Properties predicted by machine learning (not calculations):

When a-Te$_{0.42}$Ge$_{0.28}$S$_{0.23}$Si$_{0.07}$ is calculated with ML-r2SCAN+rVV10 (remark: a learned potential made the glass), the mean coordination is 2.7.
When a-Se$_{0.59}$As$_{0.21}$Hf$_{0.13}$S$_{0.07}$ is calculated with ML-r2SCAN+rVV10 (remark: a learned potential made the glass), the mean coordination is 3.1.
We ran ML-DFT-r2SCAN on amorphous Fe70B20Ta10 (remark: a learned potential made the glass) and found that its mean coordination is 12.2.
When a-Zr$_{0.61}$Se$_{0.39}$ is calculated with ML-r2SCAN+rVV10 (remark: a learned potential made the glass), the mean coordination is 9.4.
When amorphous As14Zn10S71Te5 is calculated with ML-r2SCAN+rVV10 (remark: a learned potential made the glass), the mean coordination is 2.4.
When Fe$_{0.85}$B$_{0.09}$Co$_{0.06}$ metallic glass is calculated with ML-DFT-r2SCAN (remark: a learned potential made the glass), the mean coordination is 12.5.
We ran ML-r2SCAN+rVV10 on a-Se$_{0.53}$Si$_{0.25}$Te$_{0.22}$ (remark: a learned potential made the glass) and found that its mean coordination is 2.5.
We ran ML-r2SCAN+rVV10 on amorphous Si39S23Te38 (remark: a learned potential made the glass) and found that its mean coordination is 2.8.